Neural-network predictions for known or invented materials (not simulated directly).

We ran ML-r2SCAN+rVV10 on the (100) surface of Lu4GeSbS2 in P2/m and found that its E$_{vac}$ − E$_F$ is 3.5 eV.

We ran ML-r2SCAN with HSE06 band edges on a Cl$_{\mathrm{O}}$ center in pyrochlore lutetium stannate (remark: further charges may be stable) and found that its (0/-) thermodynamic transition level above the valence band edge is 4.0 eV.

When the (0001) face of rhombohedral B$_6$Sb in #166 is calculated with ML-RPBE, the DFT-RPBE adsorption energy E$_{ads}$ of H is -0.8 eV.

We ran ML-r2SCAN+rVV10 with HSE06 band edges on the Ni(001)–CeO$_2$(111) (fluorite type) interface and found that its E$_c$ − E$_F$ at the interface is 0.8 eV.

We ran ML-r²SCAN on monoclinic La(HCO$_2$)$_3$ (lanthanum formate) in #14 (remark: without LO-TO splitting) and found that its top zone-centre optical mode is 3284 cm-1.

We ran ML-r2SCAN+rVV10 on non-crystalline SiO$_2$-HfO$_2$ (32 mol% HfO$_2$, balance SiO$_2$) (remark: a learned potential made the glass) and found that its mass density is 4.2 g cm⁻³.

We ran ML-r²SCAN on the (010) surface of Ac2N2Se in C2/c and found that its surface energy σ is 0.9 J/m^2.

We ran ML-r²SCAN on the (01-15) face of rhombohedral B$_3$Hf$_2$Hg$_2$ in #166 and found that its E$_{ads}$(S) from r2SCAN is -2.5 eV.